Calculated results with some random noise added

According to approximate HSE06, the Nb_Hf-S_O complex in monoclinic HfO2 (remark: Nb_Hf–S_O(+7) may not be converged; a level of Nb_Hf–S_O may be missing) has a thermodynamic charge transition level (+7/+5) from the valence band of 0.8 eV.